Note: every value here is a machine-learned estimate of the named method's result; none was calculated or measured. Some random noise has been added.

Our estimated HSE06 estimate of the association energy for neutral defects (positive means attraction) for a complex of Mg replacing Ga and Te replacing Sb (Mg(Ga)–Te(Sb)) in gallium(III) antimonide-I is 1.8 eV.
Estimated HSE06 predicts the binding energy (positive if they attract) (between neutral defects) for the bismuth–zinc complex (Bi_O–Zn_i) in C-type scandium oxide to be 2.6 eV.
The binding energy (positive if they attract) (between neutral defects) obtained with estimated HSE06 for a defect pair of a Ba substitutional on Ga and Zr at an interstitial site in zincblende GaP (No. 216) is 3.2 eV.
Density functional theory with estimated HSE06 puts the pair binding energy (positive = bound) for neutral pair from neutral constituents for a substitutional Sn impurity at the Zn site next to a missing Se atom (SnZn–VSe) in cubic zinc selenide at about 2.42 eV.
System: the (Te_O + Bi_O) complex in HfSiO₄ (I4₁/amd); functional: estimated HSE06; pairing energy (neutral defects, isolated defects minus complex): about 0.59 eV.
For reference, the estimated HSE06 binding energy (positive if they attract) (between neutral defects) for a Sc dopant on a Ce site adjacent to an interstitial Fe atom in ceria (CeO<sub>2</sub>) is 1.90 eV.
Property: E_bind for neutral pair from neutral constituents (> 0 is attractive); system: a Sn–Mn defect pair (Sn_Ce–Mn_i) in ceria (CeO2); estimated HSE06 value: 1.9 eV.
For Sb replacing W complexed with the Ru interstitial in 2H-WS₂, the binding energy (positive if they attract) (between neutral defects) expected from estimated HSE06 is 1.07 eV.
For the binding energy Eb (neutral defects, energy cost of separating the pair) of the boron vacancy adjacent to phosphorus at the arsenic position (V_{B}–P_{As}) in zincblende boron monoarsenide, estimated HSE06 yields 0.7 eV.
The binding energy Eb for neutral defects (energy cost of separating the pair) for Cl on As's site next to interstitial C in zinc-blende GaAs (F-43m), according to estimated HSE06, is 1.9 eV.
Method: estimated HSE06; property: binding energy (neutral pair from neutral constituents, positive if bound); structure: the tantalum-tungsten pair (Ta_Zr–Wᵢ) in ZrSiO₄ (I4₁/amd, tetragonal); value: 0.80 eV.
Estimated pairing energy (neutral pair from neutral constituents, energy cost of separating the pair) for Ag_i-V_P in zinc-blende InP (estimated HSE06): about 1.7 eV.
In this work, the pairing energy for neutral pair from neutral constituents (> 0 is attractive) for Cu on Sn's site next to Te on O's site in alpha-SnO (P4/nmm) at the estimated HSE06 level is about 1.3 eV.
According to estimated HSE06, the complex binding energy (neutral defects, energy cost of separating the pair) for the Ge-Zr pair (Ge_N–Zr_i) in Si2N2O (Cmc21, #36) equals 4.73 eV.
For a complex of an oxygen dopant on a sulfur site and an antimony dopant on a tungsten site (O_S–Sb_W) in 2H-tungsten disulfide, the Eb for neutral defects (> 0 is attractive) expected from estimated HSE06 is 0.3 eV.
The value we adopt for the estimated HSE06 complex binding energy for neutral defects (positive means attraction) of a pair made of a vacant tin site and a tungsten-for-tin substitution in α-SnO is 1.22 eV.
For the E_bind (neutral defects, positive = bound) for the Cd_Al–H_As center in B3 AlAs, the estimated HSE06 value is about 1.5 eV.
Based on estimated HSE06, the binding energy (positive if they attract) (between neutral defects) for the complex formed by carbon incorporated on the sulfur sublattice and a tantalum interstitial defect (C_S–Ta_i) in molybdenite (molybdenum disulfide) (P63/mmc) is estimated at 2.96 eV.
